Estimates, from a fitted model

For each compound: ML-estimated Debye characteristic temperature [K]; ML-estimated formation enthalpy [eV per atom]; ML-estimated shear modulus [GPa]; ML-estimated heat conductivity [W/mK]
Re$_{6.9}$Te$_{0.1}$Zr$_{3}$: 260 -0.33 72 11.8
CrK$_{2}$O$_{3}$: 320 -2.0 19.8 2.07
GeMo$_{5}$O$_{2}$ (I4/mcm): 370 -0.65 94 11.7
P$_{3}$PrPt: 350 -1.1 62 3.06
Nb0.52Hf0.48 (Im-3m): 170 -0.06 26.4 20.2
As$_{2}$BaV$_{2}$: 290 -0.79 42.3 2.86
C$_{2}$CoTi: 730 -0.41 132 23.6
NbPt$_{2}$Sb: 180 -0.61 47.1 13.3
Ga$_{12}$Ni$_{4}$Pr: 350 -0.41 55 23.7
Bi$_{2}$Ir$_{0.06}$Rh$_{3.44}$S$_{2}$: 200 -0.39 33.6 2.97
CaRu2Al2: 340 -0.43 52 21.7
Ru$_{2}$Sr: 220 0.11 34.9 13.5
F$_{10}$Mn$_{3}$Rb$_{4}$: 360 -3.0 28.8 2.34
Pt0.9Cu0.1: 260 -0.03 77 63
MgP$_{3.8}$V$_{0.2}$O$_{11}$ (P2$_{1}$/c): 520 -2.5 37.2 4.09
Be$_{2}$O$_{4}$Zr: 760 -3.4 107 7.2